compound	symmetry	theory	remark	highest optical phonon frequency at Γ [cm^-1]
triclinic Cr₃O₅	#2	ML-r²SCAN+U	without LO-TO splitting	718